Estimated by a model fitted to DFT

zircon (ZrSiO4), In_Si-Sr_Si complex
functional: surrogate HSE06
pair binding energy for a Fermi level at the valence band's top: 0.05 eV